{"formula": "Sc3ZnFe2", "sg": "P6_3/mmc", "case": "(10-10) surface plane", "xc": "ML-RPBE", "O adsorption energy (RPBE) [eV]": -2.87}
{"formula": "C2/m CuAl(001) on I-42d AgInTe2(110)", "xc": "ML-r²SCAN+rVV10", "remark": "this method failed a lab check", "interfacial work of separation [J/m^2]": 1.28}
{"formula": "MgF2", "sg": "Fm-3m", "case": "interstitial H", "xc": "ML-r²SCAN with HSE06 band edges", "remark": "further charges may be stable", "acceptor ionization energy (0/−) [eV]": 7.01}
{"formula": "β-Ga1.75In0.25O3/β-AlGa0.75In0.25O3 on β-Al1.5Ga0.5O3(001)", "xc": "an ML model of a dielectric-dependent hybrid + SOC", "remark": "this method failed a lab check", "valence band offset (β-In0.25Ga1.75O3 relative to β-AlIn0.25Ga0.75O3) [eV]": 0.16}